Estimated by a model fitted to DFT

According to surrogate r2SCAN+rVV10, Cu(100) covered by HoTl(110) has a work of separation of 2.7 J/m².

According to surrogate r2SCAN+rVV10, BaPdS2(110) covered by Nb3Pt(111) (remark: this method failed a lab check: work of separation) has a work of separation of 2.6 J/m².

According to surrogate r2SCAN+rVV10, NaI(110) covered by HfSiO4(101) has a work of separation of 1 J/m².

At the surrogate r2SCAN+rVV10 level, Os(0001) on SrF2(111) (fluorite structure) (remark: this method failed a lab check: a work of adhesion's change between two substrates) shows a work of separation of 0.6 J/m².

According to surrogate r2SCAN+rVV10, TiN(001) on BaWO4(001) (remark: this method failed a lab check: a work of adhesion's change between two substrates) has a work of separation of 0.8 J/m².

According to surrogate r2SCAN+rVV10, Fd-3m ScNi2(111) on I4/mmm In(101) has a work of separation of 2.7 J/m².

At the surrogate r2SCAN+rVV10 level, CuInTe2(001) covered by CuAl(001) (remark: this method failed a lab check: work of separation) shows a work of separation of 1.6 J/m².

At the surrogate r2SCAN+rVV10 level, SrMg2As2(0001) covered by RuO2(100) (remark: this method failed a lab check: work of separation) shows a work of separation of 1.4 J/m².

At the surrogate r2SCAN+rVV10 level, Ti3O(0001) covered by FeAl3Si2(001) shows a work of separation of 3.9 J/m².

According to surrogate r2SCAN+rVV10, RbSmS2(0001) covered by VH2(110) (remark: this method failed a lab check: work of separation) has a work of separation of 0.3 J/m².

At the surrogate r2SCAN+rVV10 level, RbN3(100) covered by Ru(0001) (remark: this method failed a lab check: work of separation) shows a work of separation of 0.8 J/m².

At the surrogate r2SCAN+rVV10 level, Li2CeN2(0001) covered by PrCd(111) (remark: this method failed a lab check: work of separation) shows a work of separation of 1.2 J/m².

According to surrogate r2SCAN+rVV10, cubic ZnS(110) covered by Al2Ge2O7(11-1) has a work of separation of 0.4 J/m².

According to surrogate r2SCAN+rVV10, Cu(110) covered by Re(10-10) has a work of separation of 3.7 J/m².

According to surrogate r2SCAN+rVV10, LiAlSi(110) covered by Ir(100) (remark: this method failed a lab check: work of separation) has a work of separation of 4.9 J/m².

At the surrogate r2SCAN+rVV10 level, In(001) covered by bcc W(111) shows a work of separation of 2.9 J/m².

At the surrogate r2SCAN+rVV10 level, PdGa(110) covered by MoP(0001) shows a work of separation of 4 J/m².

At the surrogate r2SCAN+rVV10 level, WN(10-10) covered by Pt(110) shows a work of separation of 2.5 J/m².

At the surrogate r2SCAN+rVV10 level, CuBr(110) covered by MgMoN2(10-12) shows a work of separation of 0.8 J/m².

At the surrogate r2SCAN+rVV10 level, Ge2Sb2Te5(0001) covered by Nb4AlC3(0001) (remark: this method failed a lab check: work of separation) shows a work of separation of 2.4 J/m².

According to surrogate r2SCAN+rVV10, CaF2(110) covered by AlB2-type YSi2(11-20) (remark: this method failed a lab check: work of separation) has a work of separation of 0.7 J/m².

According to surrogate r2SCAN+rVV10, YNbO4(010) covered by β-W(110) (remark: this method failed a lab check: work of separation) has a work of separation of 1.5 J/m².

According to surrogate r2SCAN+rVV10, Cmc21 WP2(010) on Pm-3m PrCd(100) has a work of separation of 3.1 J/m².

At the surrogate r2SCAN+rVV10 level, DyCl3(021) covered by MgI2(0001) shows a work of separation of 0.1 J/m².